the InAlAs (50% In)/ZnMgSe (6.25% Zn) heterojunction, (110) orientation, at the in-plane lattice constant of InP0.9375Sb0.0625 was studied in ML-HSE06 with spin–orbit coupling (remark: this method failed a lab check), where its valence band offset E_v(In0.5Al0.5As) − E_v(Zn0.0625Mg0.9375Se) equals 1.6 eV. the ZnSSe (68.75% Se)/InP heterojunction, (001) orientation, at the in-plane lattice constant of In0.375Al0.625As was studied in ML-HSE06 with spin–orbit coupling (remark: this method failed a lab check), where its valence band offset E_v(ZnS0.3125Se0.6875) − E_v(InP) equals -0.4 eV.